ML-r2SCAN+rVV10 predicts that GeTiO4 [R3m] has a mh* of 2.5 m₀.

ML-r²SCAN predicts that Sr5PtAg(120) surface [P2_1/m] has a surface formation energy of 0.4 J m-2.

ML-r²SCAN predicts that LuScGaCrRu4(01-18) surface [R3m] has a surface formation energy of 2.0 J m-2.

ML-r²SCAN gives LuCu2Ga [P63/mmc] a shear modulus G of 51 GPa.

ML-r2SCAN+rVV10 with HSE06 band edges gives the YPd3(111)/calcium titanium silicate (100) interface (remark: this method failed a lab check) an electron Schottky barrier of 0.5 eV.

ML-r²SCAN gives the MnRu/a-SiO2 interface (remark: a learned potential made the glass; this method failed a lab check) an effective metal work function of 4.3 eV.

ML-r2SCAN+rVV10 gives amorphous Sn52Mg28In20 oxide (remark: a learned potential made the glass) a ΔEf of -2.0 eV atom⁻¹.

ML-PBEsol gives Y6ZnGa2 [Immm] a shear modulus G of 32 GPa.

ML-r²SCAN predicts that a-Si-Cu-Al (26 at.% Cu and 4 at.% Al, balance Si) (remark: a learned potential made the glass) has a ΔEf of 0.2 eV atom⁻¹.

ML-r2SCAN with hybrid band edges gives germanium with an a-Ta0.7Y0.3O2.2 overlayer (remark: a learned potential made the glass; this method failed a lab check) a conduction-band offset ΔEc (Ta0.7Y0.3O2.2 minus Ge) of 2.0 eV.

ML-r2SCAN and r2SCAN+rVV10 gives KLi(AsH2)2 [Pnma] a static dielectric constant of 7.

ML-r2SCAN+rVV10 predicts that amorphous silicon tantalum oxide (Si0.58Ta0.42O2.21) (remark: a learned potential made the glass) has a Young's modulus E of 71 GPa.

ML-r2SCAN+rVV10 with HSE06 band edges gives a KLaO2(0001)/beryllium selenide (111)A junction a valence band discontinuity ΔEv (positive if higher in KLaO2) of 2.2 eV.

ML-r2SCAN with HSE06 band edges predicts that the 3C-SiC(100)–yttrium interface (remark: this method failed a lab check) has an electron Schottky barrier of 0.4 eV.

ML-r2SCAN+rVV10 with HSE06 band edges predicts that a lanthanum ferrite (001)/lanthanum oxyorthosilicate (100) junction has a valence band discontinuity ΔEv (positive if higher in LaFeO3) of 0.8 eV.

ML-r2SCAN+rVV10 gives the tungsten disilicide (110)–1L-BiOCl interface a work of separation without relaxation of 0.5 J m-2.